Machine-learning estimates, not calculations

4H-SiC (P63mc), S on C's site next to Te on Si's site
functional: ML-HSE06
remark: shallow levels aren't counted
(+1/0) charge transition level above the VBM: 2.67 eV

diamond (C), O–C complex (O_C–C_i)
functional: ML-HSE06
remark: shallow levels aren't counted
(+1/0) charge transition level above the VBM: 1.33 eV

corundum (Al2O3), Li–Sn complex (Li_Al–Sn_Al)
functional: estimated HSE06
remark: shallow levels aren't counted
(0/-1) charge transition level above the VBM: 1.07 eV

beta-Si3N4 (P63/m), Mg on Si's site next to Zr on Si's site
functional: ML-HSE06
remark: shallow levels aren't counted
(+1/0) charge transition level above the VBM: 0.16 eV

rutile GeO2, Be–N complex (Be_Ge–N_O)
functional: ML-HSE06
remark: shallow levels aren't counted
(+4/+3) charge transition level above the VBM: 0.39 eV

zircon-type ZrSiO4, La–Re complex (La_Zr–Re_Zr)
functional: ML-estimated HSE06
remark: shallow levels aren't counted
(-1/-2) charge transition level above the VBM: 5.78 eV

2H-AlN, P–Cl complex (P_N–Cl_i)
functional: ML-estimated HSE06
remark: shallow levels aren't counted
(+3/+2) charge transition level above the VBM: 0.4 eV

monoclinic HfO2 (P21/c), Lu on Hf's site next to interstitial C
functional: estimated HSE06
remark: shallow levels aren't counted
(+3/0) charge transition level above the VBM: 3.07 eV